Approximate values from a learned model for materials that may not exist:

[ML-r2SCAN+rVV10 shifted to the HSE06 gap] BaGeSnS4 (space group #11): long-wavelength refractive-index anisotropy = 0.101
[ML-r2SCAN shifted to the HSE06 gap] BaSrP6O18 (space group #20): long-wavelength refractive-index anisotropy = 0.037
[ML-r2SCAN shifted to the HSE06 gap] Na3Ba2TaS6 (space group #12): long-wavelength refractive-index anisotropy = 0.072
[ML-r2SCAN+rVV10 shifted to the HSE06 gap] C8H32Cl4O16P4 (space group #2): long-wavelength refractive-index anisotropy = 0.055
[ML-r2SCAN+U shifted to the HSE06 gap] P6O11 (space group P-1): long-wavelength refractive-index anisotropy = 0.080
[ML-r2SCAN+U shifted to the HSE06 gap] RbSr2TlCr2F12 (space group #46): long-wavelength refractive-index anisotropy = 0.0107
[ML-r2SCAN shifted to the HSE06 gap] AlAg9B2Se9 (space group #4): long-wavelength refractive-index anisotropy = 0.061
[ML-r2SCAN+rVV10 shifted to the HSE06 gap] P14H21BrO4 (space group #2): long-wavelength refractive-index anisotropy = 0.106
[ML-r2SCAN+U+rVV10 shifted to the HSE06 gap] KAgMnCl4 (space group P21/m): long-wavelength refractive-index anisotropy = 0.039
[ML-r2SCAN+U shifted to the HSE06 gap] Sr4TcTaO8 (space group #65): long-wavelength refractive-index anisotropy = 0.064
[ML-r2SCAN+rVV10 shifted to the HSE06 gap] Cs3RbAg2P2 (space group Pm): long-wavelength refractive-index anisotropy = 0.34
[ML-r2SCAN shifted to the HSE06 gap + SOC] Sr2BiTaO6 (space group #99): long-wavelength refractive-index anisotropy = 0.089
[ML-r2SCAN shifted to the HSE06 gap] Ag3PdF6 (space group #69): long-wavelength refractive-index anisotropy = 0.41
[ML-r2SCAN+rVV10 shifted to the HSE06 gap] RbKUS4 (space group Cmcm): long-wavelength refractive-index anisotropy = 0.28
[ML-r2SCAN+rVV10 shifted to the HSE06 gap] Na2CsScBr6 (space group #14): long-wavelength refractive-index anisotropy = 0.0072
[ML-r2SCAN+rVV10 shifted to the HSE06 gap] Si20H14FNS2 (space group #2): long-wavelength refractive-index anisotropy = 0.200
[ML-r2SCAN+rVV10 shifted to the HSE06 gap] TiSO3F2 (space group P21/m): long-wavelength refractive-index anisotropy = 0.226
[ML-r2SCAN+U shifted to the HSE06 gap] BiGaSbO6 (space group P-3): long-wavelength refractive-index anisotropy = 0.100
[ML-r2SCAN shifted to the HSE06 gap] TiGeNOF9 (space group #19): long-wavelength refractive-index anisotropy = 0.068
[ML-r2SCAN+rVV10 shifted to the HSE06 gap] RbNa2SbSe4 (space group #121): long-wavelength refractive-index anisotropy = 0.031
[ML-r2SCAN+U shifted to the HSE06 gap] Ca2CuW3I12F6 (space group #148): long-wavelength refractive-index anisotropy = 0.260
[ML-r2SCAN shifted to the HSE06 gap] Ba14Ca2Sn13Ir3O48 (space group #2): long-wavelength refractive-index anisotropy = 0.091
[ML-r2SCAN+rVV10 shifted to the HSE06 gap] NbBiSiCl2 (space group C2/m): long-wavelength refractive-index anisotropy = 1.04
[ML-r2SCAN shifted to the HSE06 gap] Ca5Gd2Si3O14 (space group #15): long-wavelength refractive-index anisotropy = 0.0170